Surrogate-model predictions

GaN, nitrogen-site vacancy adjacent to a substitutional chlorine impurity at the nitrogen site
functional: ML-hybrid DFT (HSE06)
remark: shallow levels aren't counted
(+/2+) CTL above the VBM: 2.24 eV